formula & space group & theory & remark & result \\
\hline
Ga$_4$Sc$_2$Sr & Immm, orthorhombic & ML-DFT (r2SCAN) & - & energy of the lowest-lying plasmon 13.2 eV \\
amorphous Al52La34Mg14 oxide & - & ML-r2SCAN+rVV10 & a learned potential made the glass & mean nearest-neighbour bond distance 2.137 Å \\